Wherever a method is named below, the value is a machine-learned estimate of what it would give, not a calculation or measurement. Some random noise has been added.

For the defect in Si made by adding the Zn_i defect to the dopant-decorated vacancy Se3V, surrogate HSE06 hybrid DFT gives the trapping energy (energy released when the neutral cluster binds one more neutral interstitial) as 2.4 eV.
We consider an overlayer of Be(0001) on KBr(110) (rock salt structure) with O at 7.7 atoms per nm² at the buried interface (remark: this method failed a lab check: a work of adhesion's change between two substrates), for which the surrogate r2SCAN+rVV10 interfacial work of separation (both surfaces relaxed, impurity retained by the one that binds it more strongly) is 0.47 J/m2.
Checked the surrogate r2SCAN meta-GGA relaxed separation work for Au(111) deposited over 11.8 F atoms per square nanometre on Re-terminated ReB2(0001) (rhenium diboride structure) (remark: not checked against measurements) and got 0.1 J/m2.
Surrogate r2SCAN+rVV10 puts the separation energy per unit area (after relaxation, impurity kept on the side that minimizes the energy) for NiAl(110) in contact with Y-terminated YB2(11-21) (aluminium diboride structure) across an interface containing 9.1 atoms of N per square nanometre (remark: this method has passed no lab check, and failed one on pairs that react) at about 1.05 J/m2.
In the surrogate HSE06 hybrid DFT description of the Au–Ca complex (Au_i–Ca_Si) in zinc blende SiGe (F-43m, no. 216, compositionally ordered alloy), the binding energy (positive if they attract) (between neutral defects) is 2.6 eV.
Entry for the interface between CuAu(101) and TaC(001) (rock salt structure) containing O at an areal density of 5.0 nm^-2 (remark: this method has passed no lab check, and failed one on pairs that react): surrogate r2SCAN+rVV10 interfacial work of separation = 1.1 J/m2.
Using surrogate r2SCAN meta-GGA, we find that the best-site segregation energy (interface minus semiconductor interior) for substitutional C on the Si site placed at the TaN (rock salt)-on-Si(111) interface (remark: an idealized interface) is -0.61 eV.
In the surrogate HSE06 hybrid DFT description of substitutional Ca on the Mo site immediately neighbouring Bi at a site normally held by Mo in monolayer MoSe2, the neutral-pair binding energy (positive when the pair is more stable than its separate neutral parts) is about 1.2 eV.
Surrogate r2SCAN meta-GGA predicts the segregation energy (best interface site versus semiconductor bulk, negative values favour pile-up) for substitutional S at the Ge(111) face beneath a layer of Zr2Si (remark: an idealized interface) to be -3.7 eV.
The work of separation (relaxed, with the impurity staying on whichever surface gives the lower energy) that surrogate r2SCAN+rVV10 assigns to Al(111) on MoSi2(101) (molybdenum disilicide structure) with 1/3 ML of Cl between them (remark: this method has passed no lab check, and failed one on pairs that react) is 0.74 J/m2.
We consider a Ni–F defect pair (Ni_{i}–F_{Ge}) in zinc-blende SiGe (F-43m, long-range-ordered alloy), for which the surrogate HSE06 hybrid DFT association energy (positive means attraction) for neutral defects is about 2.5 eV.
Entry for H incorporated on the O sublattice adjacent to a B interstitial defect in anatase (O₂Ti): surrogate HSE06 hybrid DFT binding energy (positive if they attract) (between neutral defects) = 0.9 eV.
In this work, the film-substrate work of separation (including relaxation, with the impurity remaining on the surface where it is more stable) for an overlayer of Pt(001) on RuO2(101) (rutile structure) with a sheet density of 8.2e14 F atoms per cm² at the buried interface (remark: not checked against measurements) at the surrogate r2SCAN meta-GGA level is 1.07 J/m2.
The surrogate HSE06 hybrid DFT value of the pair binding energy (neutral defects, positive if bound) for interstitial Mo next to interstitial Ti in hexagonal La2O3 (P-3m1) is 1.31 eV.
As for an extra Hf atom between lattice sites trapped by the S4V complex in diamond-cubic Ge (Fd-3m), the interstitial binding energy (relative to the existing neutral cluster and a distant neutral interstitial, positive if bound) with surrogate HSE06 hybrid DFT comes out at 2.23 eV.
Modelling a vacancy–Au defect pair (V(Zr)–Au(i)) in HfZrO4 (HZO) (Pc, ordered mixed crystal) with surrogate HSE06 hybrid DFT, one finds that the binding energy (neutral pair from neutral constituents, positive if bound) is 7.70 eV.
